According to ML-r²SCAN+U+rVV10, Cl$_{2}$Fe$_{2}$I$_{6}$Ni (P$\bar{3}$) has a m$_{e}$* of 6.7 m_0.